Estimates from a network trained on simulations (not simulated directly):

ML-r²SCAN run on Li7PaO6 (P1), (112) surface plane, from the bulk band edges finished: ionization potential (IP) = 5.0 eV
ML-r²SCAN run on HfH2/BeTe (001) Schottky junction finished: interfacial energy γ = 0.9 J/m²
ML-r2SCAN+rVV10 run on interface between Li (110) and Mo-ended Mo2B (001) (remark: this method failed a lab check) finished: W_sep = 2.3 J/m²
an ML model of the study of a defect (r2SCAN, against HSE06's band edges) run on Sn3GeO8 (Immm), S interstitial (remark: further charges may be stable) finished: formation energy of the defect with the Fermi level at mid-gap, under growth conditions that favour it = 2.0 eV
ML-r²SCAN run on glassy tantalum silicon aluminum oxide (Ta0.5Si0.39Al0.11O2.195) (remark: a learned potential made the glass) finished: predicted electronic gap counting tail states = 3.8 eV
ML-r2SCAN+rVV10 with HSE06 band edges run on monolayer α-In2Se3 (tetrahedral In down) contacted by NiTe2 (remark: this method failed a lab check) finished: n-SBH = 0.6 eV
ML-r²SCAN run on Li6CuGa2 (R-3m), (22-43) surface plane finished: surface energy γ = 0.7 J/m²
ML-r2SCAN+rVV10 run on amorphous Ga43Te25S32 (remark: a learned potential made the glass) finished: material density = 4.5 g cm⁻³
ML-r2SCAN+rVV10 run on Rb5KBi2 (P-6m2) finished: compression modulus = 11 GPa
ML-r²SCAN run on ScTi2W2MoC6 (P63/mmc) finished: unscreened plasma frequency = 2.5 eV
ML-r2SCAN+rVV10 run on ScIn3Ti2Se10 (C2/m) finished: compression modulus = 41 GPa
ML-r²SCAN run on Al(SeO3)F (P-1) finished: high-frequency dielectric constant ε_∞ = 3.0